# Properties predicted by machine learning for known or invented materials (not first-principles results)

[ML-r²SCAN+rVV10] PaBr₄F in I4/m: hole mass = 2.57 m_e
[ML-r2SCAN meta-GGA] NaLiZnTe2 in I-4m2, neutral Li vacancy, Li-rich: formation energy = 2.13 eV
[ML-HSE06 hybrid DFT] Mg₅(BO₃)₃F in Pnma, S atom occupying a F lattice site (S_F) (remark: further charges may be stable): transition level above valence band (0/-1) = 2.79 eV
[ML-r²SCAN+rVV10] FeZn₁₅Ge₁₆Sb₁₆As₁₆ in P1: estimated band gap = 0.24 eV
[ML-r²SCAN with HSE06 band edges] Ru₂B₃/diamond(110) Schottky contact (remark: this method failed a lab check): electron barrier = 4.52 eV
[ML-r2SCAN meta-GGA] Na₂Ta₈C₉ in R-3m: bulk modulus = 163 GPa
[ML-r2SCAN meta-GGA] Sc₂WMn₆ in I4₁/amd: formation energy = 0.03 eV/atom
[an ML model of a learned potential] amorphous Ge19Sb15S66: density = 3.03 g/cm³
[ML-r²SCAN+rVV10] CaBi(PO₄)Cl₂ in P-1: mean electron effective mass = 1.43 m_e
[ML-r²SCAN+rVV10] PdCu2Bi in Pmmn: estimated band gap = 0.00 eV
[ML-r2SCAN meta-GGA] MgHf₄Ti₆Pb₄C₈ (0 0 1) surface in P2/m: work function = 4.33 eV
[ML-r²SCAN+rVV10] non-crystalline Ga₅₂Ge₅Se₄₃ (remark: a learned potential made the glass): Young's modulus = 56 GPa
[ML-r2SCAN meta-GGA] YAgW2O8 in I4cm: static dielectric constant = 13.4
[an ML model of a dielectric-dependent hybrid + SOC] Pb₀.₅Sr₀.₅SnO₃/KTaO₃ heterostructure (substrate: Sr₀.₅Pb₀.₅HfO₃(001)) (remark: this method failed a lab check): hole barrier from the first layer into the second = 0.32 eV
[ML-r2SCAN meta-GGA] face-centered cubic gold, dilute limit of Ag doping: heat of solution from its element = -0.20 eV
[ML-r²SCAN+rVV10] Rb₂Ra₆Li₃Ho₂Bi₃Se₇ (0 1 -2) surface in P-1, from the bulk band edges (remark: 4f levels left out): ionization energy = 3.33 eV